Surrogate-model predictions

I4/mcm Pt3Ge(101) on Pnma IrSi(010) was studied in ML-predicted r²SCAN+rVV10, where its work of separation W_sep equals 3.39 J/m2.

the hexagonal Co(10-10)/cubic BAs(110) interface was studied in ML-predicted r²SCAN+rVV10 (remark: this method failed a lab check: work of separation), where its work of separation W_sep equals 2.63 J/m2.

Within ML-predicted r²SCAN+rVV10, the cubic Ni3Si(110)/tetragonal Nb5Se4(100) interface is found to have a work of separation W_sep of 2.34 J/m2.

the monoclinic Nb2Se3(10-1)/cubic YNi2(100) interface was studied in ML-predicted r²SCAN+rVV10, where its work of separation W_sep equals 1.81 J/m2.

the Ti(0001)/B-terminated MgB2(0001) (aluminium diboride structure) interface was studied in ML-predicted r²SCAN+rVV10 (remark: this method has passed no lab check, and failed one on pairs that react), where its work of separation W_sep equals 8.05 J/m2.

the cubic LaRh2(110)/cubic ErMg(110) interface was studied in ML-predicted r²SCAN+rVV10, where its work of separation W_sep equals 3.19 J/m2.

the cubic Ni(100)/cubic Th(111) interface was studied in ML-predicted r²SCAN+rVV10, where its work of separation W_sep equals 4.19 J/m2.

Within ML-predicted r²SCAN+rVV10, Fm-3m SrSe(100) on Fm-3m KI(100) is found to have a work of separation W_sep of 0.23 J/m2.

Within ML-predicted r²SCAN+rVV10, Fm-3m Cu(100) on P63/mmc CuS(0001) is found to have a work of separation W_sep of 1.9 J/m2.

Within ML-predicted r²SCAN+rVV10, the tetragonal ZnGa2Te4(100)/cubic BaSnO3(100) interface is found to have a work of separation W_sep of 0.41 J/m2.

Within ML-predicted r²SCAN+rVV10, Fm-3m TaN(100) on P4/nmm LiOH(001) (remark: this method failed a lab check: work of separation) is found to have a work of separation W_sep of 0.74 J/m2.

Within ML-predicted r²SCAN+rVV10, the cubic Ti3AlN(100)/orthorhombic KAs(001) interface (remark: this method failed a lab check: work of separation) is found to have a work of separation W_sep of 0.66 J/m2.

Within ML-predicted r²SCAN+rVV10, the hexagonal Ti2GaN(0001)/cubic PtAl(100) interface is found to have a work of separation W_sep of 4.11 J/m2.

Within ML-predicted r²SCAN+rVV10, the tetragonal NbIr(100)/monoclinic Sc2Si2O7(110) interface (remark: this method failed a lab check: work of separation) is found to have a work of separation W_sep of 1.59 J/m2.

the cubic TiN(100)/orthorhombic SrH2(100) interface was studied in ML-predicted r²SCAN+rVV10 (remark: this method failed a lab check: work of separation), where its work of separation W_sep equals 0.99 J/m2.

Within ML-predicted r²SCAN+rVV10, P63/mmc Pt2Si3(10-10) on I-42d MgGeP2(001) (remark: this method failed a lab check: work of separation) is found to have a work of separation W_sep of 1.58 J/m2.

the hexagonal WC(10-11)/cubic Cu3TaSe4(110) interface was studied in ML-predicted r²SCAN+rVV10 (remark: this method failed a lab check: work of separation), where its work of separation W_sep equals 1.73 J/m2.

Within ML-predicted r²SCAN+rVV10, the hexagonal TaSi2(10-10)/monoclinic LuNbO4(22-1) interface (remark: this method failed a lab check: work of separation) is found to have a work of separation W_sep of 1.6 J/m2.

Within ML-predicted r²SCAN+rVV10, the cubic ScNi2(100)/trigonal ZrTe2(0001) interface is found to have a work of separation W_sep of 1.65 J/m2.

Within ML-predicted r²SCAN+rVV10, the cubic Co2MnAl(111)/trigonal MgO2H2(0001) interface (remark: this method failed a lab check: work of separation) is found to have a work of separation W_sep of 0.62 J/m2.

the cubic ScSe(100)/orthorhombic ZrSi2(010) interface was studied in ML-predicted r²SCAN+rVV10, where its work of separation W_sep equals 3.19 J/m2.

Fm-3m Rh(110) on P6/mmm LaGa2(10-12) was studied in ML-predicted r²SCAN+rVV10, where its work of separation W_sep equals 3.98 J/m2.

P6222 TaGe2(0001) on Pm-3m ScPt3(111) was studied in ML-predicted r²SCAN+rVV10, where its work of separation W_sep equals 3.81 J/m2.

the tetragonal Zr3GeO8(001)/tetragonal Sr4As2O(001) interface was studied in ML-predicted r²SCAN+rVV10, where its work of separation W_sep equals 1.11 J/m2.